Q: What does ML-r²SCAN give for amorphous Si76Al14Co10 oxide (remark: a learned potential made the glass)?
A: The ε(0) is 4.5.

Task: estimate the ML-r2SCAN+rVV10 with HSE06 band edges result for the ScB2 (11-20)/RbBr (100) interface (remark: this method failed a lab check).
Answer: E_c − E_F at the interface 1.2 eV

Q: What does ML-r2SCAN with HSE06 band edges give for a vacancy on the S sublattice (V_{S}) in BaMgS2 (space group No. 62) (remark: further charges may be stable)?
A: The ε(+/0) − E_v is 2.5 eV.

Task: estimate the ML-r2SCAN+rVV10 result for amorphous Ni48B42Hf10 oxide (remark: a learned potential made the glass).
Answer: mass density (ρ) 4.6 g/cc